Surrogate-model predictions

Calculations on a N monovacancy next to a substitutional Ti impurity at the B site (VN–TiB) in hexagonal BN with surrogate HSE yield a binding energy (positive = bound) for Fermi energy at the valence band edge of 0.78 eV.
Calculations on a Si-on-C antisite next to a substitutional Bi impurity at the Si site (SiC–BiSi) in 4H-SiC with estimated HSE yield a binding energy (positive = bound) for neutral pair from neutral constituents of 0.38 eV.
With ML-HSE, we obtain for a substitutional Se impurity at the O site next to a substitutional B impurity at the Si site (SeO–BSi) in quartz (SiO<sub>2</sub>) in P3<sub>2</sub>21 a binding energy (positive = bound) for Fermi energy at mid-gap of 0.63 eV.
Calculations on Cr on Ge's site next to Li on Ge's site in diamond-cubic Ge in Fd-3m with estimated HSE yield a binding energy (positive = bound) for Fermi energy at mid-gap of 0.71 eV.
Calculations on a N interstitial defect next to a Cl interstitial defect (N<sub>i</sub>–Cl<sub>i</sub>) in θ-Al<sub>2</sub>O<sub>3</sub> with ML-predicted HSE yield a binding energy (positive = bound) for Fermi energy at the valence band edge of -0.7 eV.
Calculations on a substitutional Sr impurity at the Hf site next to a substitutional C impurity at the O site (SrHf–CO) in monoclinic HfZrO<sub>4</sub> in Pc (ordered alloy structure) with ML-HSE yield a binding energy (positive = bound) for neutral pair from neutral constituents of 5.07 eV.
With ML-predicted HSE, we obtain for Pt on a lattice site next to Mg on a lattice site (PtC–MgC) in diamond (C) a binding energy (positive = bound) for Mg<sub>C</sub> (q = +1) + Pt<sub>C</sub> (q = 0) ⇌ (Mg<sub>C</sub>–Pt<sub>C</sub>) (q = +1) of 6.11 eV.
With ML-estimated HSE, we obtain for Ag on Ga's site next to N on Ga's site in wurtzite GaN in P63mc a binding energy (positive = bound) for Ag<sub>Ga</sub> (q = -2) + N<sub>Ga</sub> (q = +1) ⇌ (Ag<sub>Ga</sub>–N<sub>Ga</sub>) (q = -1) of 1.64 eV.